Approximate values: calculated results with some random noise added.

Estimated hole barrier from the first layer into the second for the Hg$_{0.5}$Zn$_{0.5}$S$_{0.5}$Se$_{0.5}$–ZnSe heterointerface, pseudomorphic on ZnSe(001) (approximate HSE06 with spin–orbit coupling): about 0.2 eV.
Result for a Ga$_{Ti}$-Mg$_{Ti}$ pair in rutile (TiO$_2$) (remark: sensitive to the host's soft mode; Ga_Ti–Mg_Ti(0) may not be converged), approximate hybrid DFT (HSE06) level, binding energy (positive if they attract) (between neutral defects): 0.1 eV.
Question: For Se_P at the In$_{0.5}$Al$_{0.5}$P/In$_{0.5}$Ga$_{0.5}$P(001) interface (1.55×10¹⁴ atoms/cm²), what is the segregation energy (from the interior of In0.5Al0.5P) in approximate DFT (r2SCAN)? Answer: about 0.0 eV.
Within approximate DFT (r2SCAN), the segregation energy (from the interior of In0.5Al0.5As) for Mg substituting for Al or In at the In$_{0.5}$Al$_{0.5}$As/InP(001) interface (0.72×10¹⁴ atoms/cm²) comes to -0.04 eV.
Within approximate DFT (r2SCAN), the unrelaxed work of separation for crystalline MoW on amorphous HfO2 with 7 O/nm² between them (remark: a learned potential made the glass) comes to 3.14 J/m².
Using approximate r2SCAN+rVV10 with HSE06 band edges, we find that the electron barrier for Ag(111) on Ga2O3(01−12) (corundum structure) is about 1.1 eV.
The hole barrier from the lower sheet into the upper obtained with approximate r2SCAN+rVV10 with HSE06 band edges for a MoSeS/ZrS$_2$ heterobilayer (remark: this method failed a lab check: barrier for holes) is about -0.75 eV.
Our approximate r2SCAN+rVV10 with HSE06 band edges estimate of the conduction offset (film less substrate) for the AgGaTe$_2$(110) (I$\bar{4}$2d)/CuAlO$_2$(01$\bar{1}$2) (R$\bar{3}$m) interface is -1.4 eV.
Approximate DFT (r2SCAN) | diffusion of the Si$_{Rh}$-V$_{Rh}$ complex in Rh (Fm$\bar{3}$m, fcc) | vacancy formation energy | about 1.87 eV
Entry for C on N's site next to Hf on Al's site in wurtzite AlN (P63mc): approximate PBE0 transition level above valence band (+1/0) = 2.1 eV.
